Estimates, from a fitted model

ML-estimated band gap energy [eV]
SrGeAs2O8 is 4.70
BaRbB5O9 is 4.28
Lu7KTe11 is 1.14
Cu2ZnSn0.18Ge0.82Se4 is 1.27
Cd2H2SeO6 is 3.97
NaYbAs2O7 [P21/c] is 3.62
PbKCO3F is 4.37
Sm0.95Pr0.05FO is 5.94
BaB2P2O7 is 7.29
Ag6AsS5Cl is 1.48
MnHfO3 is 3.96
Si(Zn2S3)2 is 3.60
BiCsP2S6 is 2.31
AgGaBeTe3 is 1.59
B7H8Se2 is 4.33
BiCl is 0.58
Mn0.61Mg0.39I2 is 4.03
Cs2Tl4Si2Hg3Se10 is 1.96
NaCl0.92Pb0.08 is 5.60
Ga2Ni0.13Hg0.87Te4 is 1.06
Ho1.94Fe0.06O3 is 4.53
Rb2HoLu7Se13 is 1.83
CdMgSe2 is 2.80
Cs5Er3Te6WS4 is 1.44